Learned estimates of DFT results for real and hypothetical materials (not simulated directly):

With ML-r2SCAN+rVV10, we obtain for Br1 Rb1 S4 Sn1 Sr2 [I4/mcm, #140] (remark: without LO-TO splitting) a top optical phonon of 377 cm-1. Calculations on GaN (0001̄) covered by VSn₂ with ML-r2SCAN with HSE06 band edges (remark: this method failed a lab check) yield an electron barrier of 1.52 eV. Calculations on a single platinum impurity atom in Rh with ML-r2SCAN yield a heat of solution from its element of -0.08 eV. Calculations on the TmAu (111)/NaScO₂ (101̄4) interface with ML-r2SCAN+rVV10 (remark: this method failed a lab check) yield a work of separation of 1.27 J/m². Calculations on ZnS0.625Se0.375/Zn0.5625Mg0.4375S0.625Se0.375 on Zn0.9375Cd0.0625S(110) with ML-HSE06 + SOC (remark: this method failed a lab check) yield a hole barrier from the first layer into the second of 0.28 eV. With ML-HSE06 + SOC, we obtain for an InP₀.₂₅As₀.₇₅/Zn₀.₉₃₇₅Mg₀.₀₆₂₅Se₀.₄₃₇₅Te₀.₅₆₂₅ heterostructure (substrate: InAs(001)) (remark: this method failed a lab check) an electron barrier from the first layer into the second of 1.00 eV. Calculations on v_Al migration in Al4 Ni3 O9 [C2/m, #12] (ion charge: 2, path: the easiest) with ML-r2SCAN on a learned potential's paths yield a migration barrier of 1.63 eV. Calculations on a-Ge₅₅Zr₄₅ (density 2.535 g/cm³) with ML-r2SCAN+rVV10 (remark: a learned potential made the glass) yield a Young's modulus of 117 GPa. Calculations on a single tellurium impurity atom in Sb [R3̄m, #166] with ML-r2SCAN+rVV10 yield a heat of solution from its element of -0.04 eV. Calculations on Cr2 Rh1 Se4 [P4mm, #99] with ML-r2SCAN yield a plasma frequency of 2.01 eV. With ML-r2SCAN+U, we obtain for Se8O21 [P-1] a hole mass of 6.9 m_e. With ML-r2SCAN, we obtain for Cu5 In6 O18 V2 [P4̄n2, #118] (T/K = 300) an isotopically pure lattice thermal conductivity of 3.4 W/(m K). With ML-r2SCAN with HSE06's shift, we obtain for a-Te₀.₇Al₀.₃O₁.₅₃₆N₀.₂₀₉ (remark: a learned potential made the glass; this method failed a lab check) a predicted Tauc gap of 3.51 eV. Calculations on a-Si₀.₈₃La₀.₁₇O₁.₁₂₃N₀.₅₂₈ with an ML model of a learned potential yield a density of 3.35 g/cm³. With ML-r2SCAN+rVV10 with HSE06 band edges, we obtain for a Sn (100) contact on CaTa₄O₁₁ (101̄2) (remark: this method failed a lab check) an electron barrier of 1.33 eV. With ML-r2SCAN, we obtain for RbSmS2 [P63/mmc] (remark: 4f levels left out) a predicted band gap of 2.70 eV. Calculations on Cl3 F3 K1 Rb1 Zr1 [P2₁/m, #11] with ML-r2SCAN yield a predicted band gap of 5.02 eV. Calculations on F-43m ThNiSn(110) on F-43m BeSe(110) with ML-r2SCAN+rVV10 with HSE06 band edges yield a valence offset (film less substrate) of 1.71 eV. Calculations on C3 Mn1 Rb1 S3 [P2₁/c, #14] with ML-r2SCAN yield a mean electron mass of 4.5 m_e. With ML-r2SCAN, we obtain for Eu1 K1 Ni10 [Pmmm, #47] a phonon-limited resistivity at 300 K of 15.1 μΩ cm. Calculations on LaNdSi2S2 [R-3m] with ML-r2SCAN yield a plasma frequency of 2.56 eV. With ML-r2SCAN+rVV10, we obtain for amorphous 41.8In₂O₃–27GeO₂–18.4HfO₂–12.8SnO₂ (mol%) (remark: a learned potential made the glass) a density of 6.76 g/cm³. With ML-r2SCAN+rVV10 with HSE06 band edges, we obtain for an Ir (110) contact on Al₅C₃N (0001) (remark: this method failed a lab check) an electron barrier of 0.88 eV. Calculations on C₂₉H₃₃BNO₂P [P1, #1] (T/K = 300) with ML-r2SCAN yield an isotopically pure lattice thermal conductivity of 1.18 W/(m K). With an ML model of the study of a defect (r2SCAN, against HSE06's band edges), we obtain for In on the Ge site (InGe) in Ge1 Mg2 O4 [Pbca, #61] (remark: further charges may be stable) a defect's formation energy in mid-gap, under the growth that favours it of 1.97 eV. Calculations on a-Ag₃₁Ge₃₂Se₂₄Bi₁₃ with ML-r2SCAN (remark: a learned potential made the glass) yield a static dielectric constant of 27.7. Calculations on Al1 Ba1 Ga1 N2 Na2 O2 [P2/m, #10] with ML-r2SCAN yield a predicted band gap of 2.10 eV. With ML-r2SCANh, we obtain for Al1 Na1 S2 [I4̄2d, #122] (remark: without LO-TO splitting) a top optical phonon of 465 cm-1. With ML-HSE06, we obtain for the (0001) surface of PbMg2As2 [P-3m1] (from the bulk band edges) an ionization energy of 3.91 eV. With ML-HSE06 + SOC, we obtain for AlAs0.9375Sb0.0625/GaP on InP(001) (remark: this method failed a lab check) a hole barrier from the first layer into the second of -0.26 eV. Calculations on O12 Sn1 Sr4 Zr3 [R3̄m, #166] with ML-r2SCAN yield an energy of formation of -3.30 eV/atom. With ML-r2SCAN, we obtain for a (100)-oriented surface of Nb2 S10 Sr5 [P42₁2, #90] an ionization energy of 5.00 eV.